A fitted model's guesses for known or invented materials.

ML-DFT-r2SCAN gives a neutral Mg vacancy in MgTiO3 (space group R3c) (Mg-rich) a ΔM_net of 0.4 μB.
ML-DFT-r2SCAN gives V_Ir^{0} in IrAg4 (space group I4_1/acd) (iridium-rich environment) a ΔM_net of 0.0 μB.